Estimates from a network trained on simulations for real and hypothetical materials (not simulated directly).

| compound | symmetry | method | resistivity ρ at 300 K [μΩ cm] |
|---|---|---|---|
| Y5Pu10In3Se8S4 | R3 | ML-DFT-r2SCAN | 150 |
| NbRuGe | Ima2 | ML-DFT-r2SCAN | 189 |
| SmPd4Au5 | P4/m | ML-DFT-r2SCAN | 13.1 |
| Ti<sub>5</sub>TlRu<sub>5</sub>Pt<sub>4</sub> | R32 | ML-PBEsol + spin-orbit coupling | 54 |